Surrogate-model predictions for known or invented materials:

| Compound | Theory | Remark | n-SBH [eV] |
|---|---|---|---|
| hexagonal Y5Ge3(10-10)/tetragonal MgTa2O6(101) interface | ML-r2SCAN+rVV10 with HSE06 band edges | this method failed a lab check | 0.38 |
| cubic PtSn2(111)/orthorhombic AlInN2(010) [wurtzite (10-10)] interface | ML-r2SCAN+rVV10 with HSE06 band edges | this method failed a lab check | 0.72 |
| tetragonal VNi3(001)/tetragonal SrO2(001) interface | ML-r2SCAN+rVV10 with HSE06 band edges | this method failed a lab check | 2.92 |
| P4/mmm CoPt(001) on Fm-3m BaSe(100) | ML-r2SCAN+rVV10 with HSE06 band edges | this method failed a lab check | 0.62 |
| tetragonal TaO2(100)/hexagonal SrIn2P2(0001) interface | ML-r2SCAN+rVV10 with HSE06 band edges | this method failed a lab check | 0.84 |
| P4/nmm HfSiS(001) on P43212 SiO2(001) | ML-r2SCAN+rVV10 with HSE06 band edges | this method failed a lab check | 3.16 |
| tetragonal Hf3Te2(001)/tetragonal TlInSe2(211) interface | ML-r2SCAN+rVV10 with HSE06 band edges | this method failed a lab check | 0.34 |
| orthorhombic VB(001)/tetragonal AgGaS2(101) interface | ML-r2SCAN+rVV10 with HSE06 band edges | this method failed a lab check | 0.76 |